Properties predicted by machine learning for materials that may not exist:

crystal  symmetry  functional  formation energy per atom [eV/atom]
Pd7SnP2Te2  Pmm2  ML-DFT (r2SCAN)  -0.4
CaGeNiSi  Cmcm  ML-DFT (r2SCAN)  -0.6
MgO13Si3Sn3  P6_3  ML-hybrid DFT (HSE06)  -2.3
CrPt2  I4/mmm  ML-DFT (r2SCAN)  -0.4
CaNdO4Ti  Pccn  ML-r2SCAN+U  -3.4
CaLiPdSn2  I-4m2  ML-DFT (r2SCAN)  -0.6
Au4BaNaPdSrZn4  P-3m1  ML-DFT (r2SCAN)  -0.5
Cu3Nb4O14  Cmcm  ML-DFT (r2SCAN)  -2.1